Calculated results with some random noise added

| Formula | Space group | System | Method | Remark | Result |
|---|---|---|---|---|---|
| ordered Hf0.5Zr0.5O2 | Pc | W–H defect pair (W(Hf)–H(i)), an ordered alloy | approximate HSE | - | (-/2-) CTL above the VBM 4.47 eV |
| InGaZnO4 | P2/m | Sn–W defect pair (Sn(Ga)–W(In)), an ordered alloy | approximate HSE | Sn_Ga–W_In(+4) can rearrange into a lower defect; Sn_Ga–W_In(+4) may not be converged; Sn_Ga–W_In(+3) can rearrange into a lower defect | (4+/3+) CTL above the VBM 1.67 eV |
| 4H-SiC | - | F–O defect pair (F(C)–O(i)) | approximate HSE | - | (+/0) CTL above the VBM 2.87 eV |
| m-ZrO2 | - | Ca–N defect pair (Ca(Zr)–N(O)) | approximate HSE | Ca_Zr–N_O(-1) has rearranged away from the named sites; the host may rearrange around Ca_Zr–N_O(-1) | (-/3-) CTL above the VBM 2.52 eV |
| wurtzite GaN | P63mc | C on Ga's site next to a vacancy of N | approximate HSE | C_Ga–v_N can rearrange into a lower defect; at or just beyond a band edge in HSE06 | (0/-) CTL above the VBM 3.46 eV |
| HfO2 | Pca21 | Ti on Hf's site next to interstitial O | approximate HSE | - | (3-/4-) CTL above the VBM 6 eV |
| B1 MgO | - | Li–Ti defect pair (Li(Mg)–Ti(Mg)) | approximate HSE | - | (0/-) CTL above the VBM 5.86 eV |
| wurtzite AlN | P63mc | Si on Al's site next to interstitial N | approximate HSE | - | (2+/+) CTL above the VBM 1.08 eV |